Surrogate-model predictions

wurtzite GaN in P63mc, Mg on Ga's site next to interstitial H | ML-hybrid DFT (HSE06) | Eb (isolated defects minus complex) for EF at midgap 1.12 eV
GaInO4Zn in P2/m, No. 10, Zr_Zn-Sn_In, modeled as an ordered alloy | estimated hybrid DFT (HSE06) | Eb (isolated defects minus complex) for Sn_In^+ + Zr_Zn^2+ -> (Sn_In-Zr_Zn)^3+ -0.51 eV
4H-CSi in P63mc, No. 186, Be_i-Bi_Si | surrogate hybrid DFT (HSE06) | Eb (isolated defects minus complex) for EF at midgap 0.11 eV
BN in F-43m, No. 216, Nb_B-C_N | ML-estimated hybrid DFT (HSE06) | Eb (isolated defects minus complex) for EF at midgap 2.18 eV
monoclinic HfO2, V_Hf-N_O | estimated hybrid DFT (HSE06) | Eb (isolated defects minus complex) for neutral pair from neutral constituents 4.17 eV
α-quartz SiO2 in P3221, interstitial Li next to interstitial Li | surrogate hybrid DFT (HSE06) | Eb (isolated defects minus complex) for neutral pair from neutral constituents 3.75 eV
rutile GeO2 in P42/mnm, Te on O's site next to interstitial Cl | ML-hybrid DFT (HSE06) | Eb (isolated defects minus complex) for Te_O^2+ + Cl_i^+ -> (Te_O-Cl_i)^3+ 0.12 eV
C in Fd-3m, Au on C's site next to Pt on C's site | ML-predicted hybrid DFT (HSE06) | Eb (isolated defects minus complex) for Au_C^0 + Pt_C^+ -> (Au_C-Pt_C)^+ 5.33 eV